Just to confirm, the room-temperature ML-estimated band gap of Ag2.85Cd0.15Mg2SbO6 is 1.81 eV.
Just to confirm, the room-temperature ML-estimated band gap of GaSb4S8 is 2.20 eV.